Estimated by a model fitted to DFT

compound  space group  case  method  remark  result
θ-Al2O3  C2/m  migration of the C_Al–V_Al pair, -2 charge state  estimated DFT (r2SCAN)  -  migration barrier 3.26 eV
alpha-quartz SiO2  P3221  interstitial F next to interstitial O  surrogate hybrid DFT (HSE06)  -  E_bind (F_i^{×} + O_i^{×} -> (F_i-O_i)^{×}, positive if bound) 1.91 eV
polar orthorhombic HfO2  Pca21  migration of the P_O–V_O pair, +1 charge state  ML-estimated DFT (r2SCAN)  -  migration barrier 1.68 eV
B1 MgO  -  Li replacing Mg paired with an interstitial N atom  surrogate hybrid DFT (HSE06)  -  E_bind (Li_Mg^{×} + N_i^{••} -> (Li_Mg-N_i)^{••}, positive if bound) 2.19 eV
CuAu-I ordered In0.5Ga0.5As  P-4m2  interstitial Cr atom paired with an interstitial H atom, ordered alloy structure  ML-predicted hybrid DFT (HSE06)  -  E_bind (Cr_i^{•} + H_i^{•} -> (Cr_i-H_i)^{••}, positive if bound) -0.07 eV
cubic Y2O3  Ia-3  P on O's site next to interstitial Be  estimated hybrid DFT (HSE06)  -  E_bind (P_O′ + Be_i^{••} -> (P_O-Be_i)^{•}, positive if bound) 1.43 eV
bulk 2H-MoS2  P63/mmc  O hopping between interstitial positions, neutral  ML-predicted hybrid DFT (HSE06)  -  migration barrier 1.47 eV
monoclinic ZrO2  P21/c  Ba replacing Zr paired with P replacing Zr  ML-estimated hybrid DFT (HSE06)  shallow levels aren't counted  E(3-/1-) - E_VBM 4.59 eV
beta-Ga2O3  -  interstitial Cr atom paired with an interstitial H atom  estimated hybrid DFT (HSE06)  shallow levels aren't counted  E_CBM - E(1+/2+) 1 eV
bixbyite In2O3  Ia-3  Mo hopping between interstitial positions, +3 charge state  ML-DFT (r2SCAN)  -  migration barrier 1.79 eV
wurtzite GaN  P63mc  F on N's site next to Si on N's site  estimated hybrid DFT (HSE06)  -  E_bind (F_N^{••} + Si_N^{•} -> (F_N-Si_N)^{•••}, positive if bound) -0.43 eV
WSe2  P63/mmc  Au migration by the interstitial mechanism, bulk 2H, charge +1  estimated DFT (r2SCAN)  -  migration barrier 0.85 eV